These calculated values have been blurred a little, so none is exact

alpha-Al2O3 (R-3c), Zr_Al substitution beside a Mg_Al substitution; approximate HSE06; binding energy in the neutral charge state: 6.3 eV
La2O3, substitutional Y on the La sublattice diffusing with a La vacancy in charge state -3, hexagonal; approximate r2SCAN; migration energy (within the (0 0 1) plane): 1.81 eV
monoclinic HfO2, S on O's site next to Sn on Hf's site; approximate HSE06 (remark: a level of S_O–Sn_Hf may be missing); position of the +2/0 level above the VBM: 1.72 eV
2H-MoS2 (P63/mmc), N on S's site next to Se on S's site; approximate HSE06 (remark: N_S–Se_S(-1) has its parts in two layers); binding energy (positive if they attract) (N_S(-1) + Se_S(0) → N_S–Se_S(-1)): 0 eV
4H-SiC, B_Si-V_C complex; approximate HSE06; binding energy of the neutral pair: 3.61 eV
wurtzite AlN (P63mc), C on N's site next to interstitial H; approximate HSE06; binding energy (positive if they attract) (C_N(0) + H_i(+1) → C_N–H_i(+1)): 0.75 eV
bixbyite Sc2O3, interstitially diffusing Pt in charge state +2; approximate r2SCAN; migration barrier (in all three dimensions): 1.52 eV
HfZrO4 (Pc), Sc on the Hf site, an ordered alloy; approximate HSE06; ε(0/-1) above the valence band maximum: 1.08 eV
InGaZnO4 (P2/m), Hf_In-Zn_Ga pair, an ordered alloy; approximate HSE06; position of the +1/0 level above the VBM: 0.39 eV
β-Ga2O3, Li_Ga substitutional defect as a nearest neighbour of a single C atom replacing O; approximate HSE06 (remark: C_O–Li_Ga(-1) has rearranged away from the named sites); transition level above valence band (+2/-1): 3.56 eV
monoclinic ZrO2, nearest-neighbor pair of substitutional Sc on the Zr sublattice and a La_Zr substitution; approximate HSE06; complex binding energy with E_F at mid-gap: -0.25 eV
alpha-quartz GeO2, P on Ge's site next to Y on Ge's site; approximate HSE06 (remark: Y_Ge can rearrange into a lower defect); reaction energy gain for P_Ge(+1) + Y_Ge(-1) → P_Ge–Y_Ge(0): 1.43 eV
wurtzite GaN, V_Ga-V_N complex; approximate HSE06; binding energy, neutral complex from neutral partners: 3.38 eV